Estimated by a model fitted to DFT

Crystal  Space group  Case  Theory  Remark  Result
HfO2  Pca21  Ca on Hf's site next to Zr on Hf's site  ML-estimated HSE06  shallow levels aren't counted  E_CBM - E(0/−2) 4.93 eV
3C-SiC  -  vacancy-mediated In diffusion on the C sublattice, doubly negative  ML-estimated r2SCAN  -  migration barrier 5.35 eV